Machine-learning estimates, not calculations

Formula, System, Functional, Remark, Result
α-Al2O3, substitutional tellurium on the oxygen sublattice beside gallium substituting for aluminum, ML-estimated HSE06, shallow levels aren't counted, transition level for +3/+2 relative to the VBM 0.75 eV
baddeleyite-type HfO2, one Cu atom in an interstitial position immediately neighbouring interstitial F, ML-HSE06, shallow levels aren't counted, transition level for +1/0 relative to the VBM 2.62 eV